Estimated by a model fitted to DFT

3C-SiC, Be-on-C substitution and B occupying one Si site side by side by estimated HSE06 => binding energy (positive if they attract) (B_Si(0) + Be_C(+1) → B_Si–Be_C(+1)) 2.32 eV